# A fitted model's guesses (not calculations)

We ran ML-r²SCAN on Be₃SbTe₄ (No. 215) (remark: without LO-TO splitting) and found that its maximum zone-center phonon frequency (no LO-TO splitting) is 480 cm⁻¹.
When amorphous Cu58Hf42 oxide is calculated with ML-r²SCAN+rVV10 (remark: a learned potential made the glass), the formation energy E_f is -2.53 eV per atom.
When 69.1SnO₂·21.2Ga₂O₃·9.7GeO₂ glass is calculated with ML-r²SCAN+rVV10 (remark: a learned potential made the glass), the Young modulus is 126 GPa.
We ran ML-r²SCAN with HSE06's shift on amorphous In65Zn28W7 oxide (remark: a learned potential made the glass; this method failed a lab check) and found that its predicted optical band gap (Tauc) is 2.47 eV.
When In on Bi's site in Mg8CuBi3Te6Se (I212121) (in the growth that favours it most) is calculated with ML-r²SCAN with HSE06 band edges (remark: further charges may be stable), the ΔH_f (E_F = E_VBM + E_g/2) is 1.05 eV.
When a β-Ta₂N(0001)/monoclinic Al₂Ge₂O₇(111̄) junction is calculated with ML-r²SCAN+rVV10 (remark: this method failed a lab check), the separation work is 2.89 J m⁻².
When 51.5Ta₂O₅·40.9SrO·7.6HfO₂ glass is calculated with ML-r²SCAN+rVV10 (remark: a learned potential made the glass), the mass density is 7.09 g/cc.
When La₂Ni₃SnAs₄ (No. 115) is calculated with ML-r²SCAN, the shear modulus is 40.6 GPa.
When Y3GeGa5 (P-62m) is calculated with ML-r²SCAN, the shear modulus is 51 GPa.
When 49Y₂O₃·43.3Ta₂O₅·7.7SiO₂ glass is calculated with an ML model of a learned potential, the mass density is 6.09 g/cc.
We ran ML-r²SCAN on Y₃Mg₃Rh₂Pt (No. 189) and found that its predicted E_g is 0.00 eV.
We ran ML-RPBE on the Fe₁₂Ge₅(101̄0) surface (No. 155) and found that its E_ads of CO (RPBE) is -1.47 eV.
When LiF₂ (No. 12) is calculated with ML-r²SCAN, the predicted E_g is 2.70 eV.
We ran ML-r²SCAN+rVV10 with HSE06 band edges on the cubic Fe(100)/hexagonal Na₃As(0001) interface (remark: this method failed a lab check) and found that its electron injection barrier is -0.45 eV.
When W(110) on LaAlO3(10−14) (rhombohedral perovskite structure) is calculated with ML-r²SCAN+rVV10 (remark: this method failed a lab check), the ideal work of separation (W_sep) is 1.86 J m⁻².
We ran ML-r²SCAN+U on Lu₂TaSbO₆ (No. 62) and found that its B_0 is 140 GPa.
We ran ML-r²SCAN+rVV10 with HSE06 band edges on Fm-3m ZrO2(110) on I4/mmm Ba3In2O6(001) and found that its ΔE_v (ZrO₂ relative to Ba₃In₂O₆) is -0.17 eV.
When Y4MgSc4Ag4Au3 (F-43m) is calculated with ML-r²SCAN, the predicted E_g is 0.00 eV.
We ran ML-r²SCAN+rVV10 on the As₃O₂F₅(111) surface (No. 13) and found that its ionization potential is 7.21 eV.
When Hf(0001) on MgO(001) (rock salt structure) is calculated with ML-r²SCAN+rVV10 with HSE06 band edges, the electron injection barrier is 2.38 eV.
We ran ML-r²SCAN+rVV10 with HSE06 band edges on C vacancy in C16H13BrOS (Cc) (remark: further charges may be stable) and found that its E(+/0) - E_VBM is 0.01 eV.
When I23 Bi12GeO20(110) on I23 Bi12GeO20(110) is calculated with ML-r²SCAN+rVV10 with HSE06 band edges, the ΔE_v (film relative to the substrate) is 0.01 eV.
We ran ML-r²SCAN+rVV10 with HSE06 band edges on a Re(0001) coating on fluorite-type ThO₂(111) and found that its electron injection barrier is 2.26 eV.
When ZnSiO₃ (No. 148) is calculated with ML-r²SCAN (remark: without LO-TO splitting), the maximum zone-center phonon frequency (no LO-TO splitting) is 796 cm⁻¹.
We ran ML-r²SCAN on ThFe₂Zn₃ (No. 191) and found that its bare plasma frequency ω_pl is 2.97 eV.
When the Au₄SeS₃Br₃ClO₁₂(100) surface (No. 117) (from the bulk band edges) is calculated with ML-r²SCAN, the ionization potential is 7.07 eV.
We ran an ML model of the study of adsorption in HSE06+D4 (starting from r²SCAN's structures) on the ScHfGaGe₃(111) surface (No. 38) and found that its HSE06-D4 adsorption energy of CO is -1.24 eV.
We ran ML-r²SCAN on YAlF₆ (No. 148) (at T = 300 K) and found that its phonon thermal conductivity of the isotopically pure crystal is 2.45 W/m·K.
We ran ML-r²SCAN+rVV10 on the (01-12) surface of TiMo2Se4S2 (P3m1) and found that its vacuum work function is 5.17 eV.
We ran ML-r²SCAN+rVV10 with HSE06 band edges on fluorine at the oxygen position in CsAgO (No. 139) (remark: further charges may be stable) and found that its E(+/0) - E_VBM is 1.78 eV.
We ran ML-r²SCANh on AcTeN₃ (No. 14) and found that its ε(0) is 17.6.
We ran an ML model of a dielectric-dependent hybrid+SOC on an AgSbO₃/KₓAg₁₋ₓSbO₃ (x = 0.5) heterostructure (substrate: BaTiO₃(001)) (remark: this method failed a lab check) and found that its ΔE_c (K₀.₅Ag₀.₅SbO₃ relative to AgSbO₃) is -0.05 eV.